Learned estimates of DFT results for real and hypothetical materials

MnCd₂O₆ in Cm was studied in ML-r2SCAN+U and HSE06, where its frequency of the most intense IR-active phonon equals 610 1/cm. MgZn₄S₅ in I4̄ was studied in ML-r2SCAN+rVV10 and r2SCAN, where its frequency of the most intense IR-active phonon equals 304 1/cm. CaY₂Fe₂Se₇ in I4mm was studied in ML-r2SCAN+U and HSE06, where its frequency of the most intense IR-active phonon equals 186 1/cm. Ni₄Ta₂O₉ in P3̄c1 was studied in ML-r2SCAN+U and HSE06, where its frequency of the most intense IR-active phonon equals 538 1/cm. Within ML-DFT-r2SCAN, Ba₃Sr₃V₄O₁₆ in P1 is found to have a frequency of the most intense IR-active phonon of 799 1/cm. La3NiAlS7 in P63 was studied in ML-r2SCAN+rVV10 and r2SCAN, where its frequency of the most intense IR-active phonon equals 241 1/cm. Sr₂TaVO₆ in I4/m was studied in ML-r2SCAN+U and HSE06, where its frequency of the most intense IR-active phonon equals 469 1/cm. Within ML-r2SCAN+U and HSE06, Ca₃CdMnO₆ in R3̄c is found to have a frequency of the most intense IR-active phonon of 395 1/cm.